Machine-learning estimates, not calculations

{"compound": "cubic AlAs", "system": "W on the Al sublattice and Te at a site normally held by As side by side", "method": "ML-HSE06", "complex binding energy for total charge +2 [eV]": -0.08}